Approximate values from a learned model for real and hypothetical materials (not first-principles results)

Crystal	Symmetry	Functional	Heat of formation [eV/atom]
Lu5TiPt6	Amm2, orthorhombic	ML-r2SCAN	-1.28
Rb2PdS2	P3, trigonal	ML-r2SCAN+rVV10	-1.04